Rough figures, taken from calculations and perturbed at random

Compound & Symmetry & Case & Functional & Remark & Result \\
\hline
monoclinic HfO2 & - & one S atom in place of a host O atom and Y on the Hf sublattice on neighbouring sites & approximate HSE06 & S_O–Y_Hf(+7) may not be converged; the host may rearrange around S_O–Y_Hf(+5); S_O–Y_Hf(+5) may not be converged; a level of S_O–Y_Hf may be missing & ε(+7/+5) referenced to the valence band edge 0.3 eV \\
monoclinic ZrO2 & - & first-neighbour pair formed by substitutional Ge on the Zr site and Ca on the Zr sublattice & approximate HSE06 & - & transition level above valence band (-2/-4) 3.98 eV \\
alpha-Al2O3 & R-3c & Ga on Al's site next to Ga on Al's site & approximate HSE06 & - & transition level above valence band (+1/0) 0.66 eV \\
4H-SiC & P63mc & empty Si lattice site with H at an interstitial site as its nearest neighbour & approximate HSE06 & v_Si–H_i(+1) can rearrange into a lower defect; v_Si–H_i can rearrange into a lower defect; at or just beyond a band edge in HSE06 & ε(+1/0) above the valence band maximum 0.14 eV \\
HfZrO4 & Pc & Ta_Hf-O_i complex, an ordered alloy & approximate HSE06 & - & ε(-1/-2) referenced to the valence band edge 4.95 eV \\
β-Ga2O3 & - & first-neighbour pair formed by Li on the Ga sublattice and C on the O sublattice & approximate HSE06 & C_O–Li_Ga(+4) has rearranged away from the named sites & thermodynamic +4/+2 level above the valence band 2.65 eV \\
silicon & - & nearest-neighbour pair of one N atom in place of a host Si atom and Ni at an interstitial site & approximate HSE06 & the host may rearrange around N_Si–Ni_i(0); the host may rearrange around N_Si–Ni_i(-1) & thermodynamic charge transition level (0/-1) from the valence band 0.7 eV \\